These calculated values have been blurred a little, so none is exact

- HfO2 (Pca21), Sc on Hf's site: approximate DFT-HSE06 (remark: the host may rearrange around Sc_Hf(+1)) (0/+) thermodynamic transition level above the valence band edge 0.09 eV